Surrogate-model predictions

Pm-3n Mo3Si(100)/Pca2_1 ZrO2(100) stack
functional: ML-predicted r2SCAN+rVV10
remark: this method failed a lab check: work of separation
work of separation per unit area: 2.1 J/m^2

Cmmm Ta5B6(111)/P4/nmm LaOF(001) stack
functional: ML-predicted r2SCAN+rVV10
remark: this method failed a lab check: work of separation
work of separation per unit area: 1.5 J/m^2

I4/mmm Gd2BiO2(001)/Fd-3m YPt2(100) stack
functional: ML-predicted r2SCAN+rVV10
work of separation per unit area: 2.9 J/m^2

P6_3/mmc InSe(0001)/Pnma SrGd2O4(100) stack
functional: ML-predicted r2SCAN+rVV10
work of separation per unit area: 0.3 J/m^2